Estimates, from a fitted model

Columns: ML-estimated total thermal conductivity [W/(m K)]; ML-estimated volume modulus [GPa]; ML-estimated characteristic Debye temperature [K]
FeIn2: 8, 80, 261
BaAl2GeO6: 2.9, 110, 495
AgAl5S8 (Fd-3m): 2.6, 90, 378
Cs3P: 0.49, 14, 108
ZnNi6P4: 13, 160, 378
Hf(NbO4)Cl: 2.6, 76, 328
CaBa2As2: 1.1, 33, 197
Li3I6Bi2Cl3: 0.37, 18, 143
TiTe5: 5.9, 27, 146
NdPdSb: 1.6, 90, 235
Rb4PbCl6: 0.47, 14, 147
SrCCl3 (Pnma): 0.8, 27, 231
SmMn4Sn: 3.6, 74, 295
Er4Te3B4: 14, 90, 300
K3Bi2Br6Cl3: 0.32, 16, 142
Mg0.15Zn0.85Se (P6_3mc): 4.0, 62, 266
GaGeTe3: 1.0, 35, 181
CdSiN2: 14, 180, 556
RbCrS2: 2.3, 61, 318
YAl2.7Si0.3: 24, 80, 454
Mg16Co2Si2Sn7: 6.9, 55, 309
SrAg2SnSe4: 0.49, 37, 164
BaPdSb1.8Bi0.2: 11, 60, 212
Cu3VS3.5Se0.5: 3.0, 50, 304